Surrogate-model predictions

1. wurtzite GaN, (Mo(Ga) + H(i)) complex: surrogate HSE06 pair binding energy (positive means attraction) for Mo(Ga)^0 + H(i)^1- → (Mo(Ga)–H(i))^1- 0.86 eV